Ca1 Ge1 Mn1 (space group P4/nmm) | ML-r²SCAN | splitting between the top valence band and the next same-spin band 0.007 eV
Cu3WO6 (space group R-3) | ML-r²SCAN+U | splitting between the top valence band and the next same-spin band 0.001 eV
Cu4 F6 O1 (space group C2/c) | ML-r²SCAN+U | splitting between the top valence band and the next same-spin band 0.005 eV
As1 Cr1 In1 O2 Se4 (space group P-1) | ML-r²SCAN+U | splitting between the top valence band and the next same-spin band 0.105 eV
C7 Cu2 Sn2 (space group Fdd2) | ML-r²SCAN+U | splitting between the top valence band and the next same-spin band 0.013 eV
Cl4 I2 Tl2 U1 (space group C2/m) | ML-r²SCAN+U | splitting between the top valence band and the next same-spin band 0.044 eV
Co1 K2 Li3 O4 (space group Pnnm) | ML-r²SCAN+U | splitting between the top valence band and the next same-spin band 0.004 eV
Ba1 F5 Ni1 (space group Immm) | ML-r²SCAN+U | splitting between the top valence band and the next same-spin band 0.330 eV
F6 Mo1 Pb1 (space group C2/m) | ML-r²SCAN+U | splitting between the top valence band and the next same-spin band 0.124 eV
Na2 O6 Pd1 V3 (space group C2/m) | ML-r²SCAN | splitting between the top valence band and the next same-spin band 0.065 eV
B2 Mn1 Se6 Sr2 (space group R-3m) | ML-r²SCAN+U | splitting between the top valence band and the next same-spin band 0.156 eV
Gd1 I6 Tl3 (space group C2) | ML-r²SCAN+rVV10 | splitting between the top valence band and the next same-spin band 0.158 eV